Calculated results with some random noise added

{"compound": "HfO2", "space_group": "P21/c", "system": "H_i in the -1 charge state, monoclinic", "method": "approximate r2SCAN", "remark": "The r2SCAN search in the smaller supercell gave a path whose top lies 0.5 eV above this path's highest saddle in that same cell", "long-range migration barrier (within the (1 0 0) plane) [eV]": 1.29}